Machine-learning estimates for real and hypothetical materials (not simulated directly)

P in hcp Co at 750 K | ML-r²SCAN | free energy of segregation to grain boundaries: -0.8 eV
B-doped Ir at 400 K | ML-r²SCAN | free energy of segregation to grain boundaries: -1.7 eV
Mg in Ag at 650 K | ML-r²SCAN | free energy of segregation to grain boundaries: -0.1 eV
Ca-doped Al at 850 K | ML-r²SCAN | free energy of segregation to grain boundaries: -1.1 eV
O-doped Cu at 650 K | ML-r²SCAN | free energy of segregation to grain boundaries: -0.8 eV
Ge-doped Ni at 500 K | ML-r²SCAN | free energy of segregation to grain boundaries: -0.4 eV
Br-doped Ni at 450 K | ML-r²SCAN | free energy of segregation to grain boundaries: -1.3 eV
I in Ni at 500 K | ML-r²SCAN | free energy of segregation to grain boundaries: -1.3 eV
N-doped Cu at 800 K | ML-r²SCAN | free energy of segregation to grain boundaries: -0.6 eV
Zr-doped Ta at 500 K | ML-r²SCAN | free energy of segregation to grain boundaries: -0.5 eV
Ti in Ni at 850 K | ML-r²SCAN | free energy of segregation to grain boundaries: -0.4 eV
Zn in hcp Co at 600 K | ML-r²SCAN | free energy of segregation to grain boundaries: -0.1 eV